# Machine-learning estimates for real and hypothetical materials (not calculations)

Calculations on Y4Rh3Ge (Pmm2) with ML-r2SCAN meta-GGA yield an interband contribution to ε2 at 5 eV of 6.56. Calculations on Ba2AuZn (P2_1/m) with ML-r2SCAN meta-GGA yield an interband contribution to ε2 at 5 eV of 3.99. With ML-r2SCAN meta-GGA, we obtain for GdCu3B (Pm-3m) an interband contribution to ε2 at 5 eV of 7.44. Calculations on Mg2La9Ag (P4/mmm) with ML-r2SCAN meta-GGA yield an interband contribution to ε2 at 5 eV of 3.58.